Machine-learning estimates, not calculations

{"formula": "HfO2", "sg": "Pca21", "case": "one I atom in place of a host O atom and P substituting for Hf on neighbouring sites", "xc": "estimated HSE06", "remark": "shallow levels aren't counted", "depth of the +4/+2 level below the CBM [eV]": 5.19}